At the ML-DFT-r2SCAN level, CaMg2MoN4 (Pmn21, orthorhombic) shows a direction-averaged phonon thermal conductivity of the isotopically pure crystal at 300 K from the Boltzmann transport equation with r2SCAN of 16.3 W/(m·K).
At the ML-r2SCAN with HSE06 band edges level, Mg on Cu's site in CuHg2AlS4 (Pmn21) (remark: further charges may be stable) shows a (1+/0) donor level above the valence band of 1.38 eV.